Calculated results with some random noise added

Task: estimate the approximate HSE06 result for scandium substituting for hafnium next to an extra, interstitial hydrogen atom in ferroelectric orthorhombic HfO2.
Answer: binding energy (positive if they attract) (between neutral defects) 4.9 eV